Machine-learning estimates, not calculations

Q: What does ML-HSE06 give for the molybdenum-sodium pair (Mo_Ga–Naᵢ) in beta-gallia (C2/m)?
A: The binding energy (positive if they attract) (between neutral defects) is 0.09 eV.

Q: What does surrogate HSE06 give for In on Hf's site next to Te on O's site in monoclinic HfO2 (P21/c)?
A: The binding energy (positive if they attract) (In_Hf(-1) + Te_O(+4) → In_Hf–Te_O(+3)) is 1.79 eV.

Task: estimate the ML-predicted HSE06 result for Ge on Si's site next to O on Si's site in 4H-SiC (P63mc).
Answer: binding energy (positive if they attract) (between neutral defects) 0.24 eV

Q: What does ML-predicted HSE06 give for the arsenic-strontium pair (As_O–Sr_Al) in alpha-aluminium oxide (R3̄c)?
A: The binding energy (positive if they attract) (As_O(+3) + Sr_Al(-1) → As_O–Sr_Al(+2)) is 3.09 eV.